Calculated results with some random noise added

## alpha-Al2O3, Hf–Hf defect pair (HfAl–HfAl)
approximate DFT-HSE06 results
E_c − ε(−/2−): 0.36 eV

## m-HfO2, N–vacancy defect pair (NO–VO)
approximate DFT-HSE06 results
E_c − ε(0/−): 1.09 eV

## wurtzite GaN, C–Mn defect pair (CN–MnGa)
approximate DFT-HSE06 results
E_c − ε(+/0): 1.89 eV

## ZrHfO4 (Pc), Ti–Y defect pair (TiHf–YHf), alloy with ordered site occupancy
approximate DFT-HSE06 results
E_c − ε(−/2−): 1.69 eV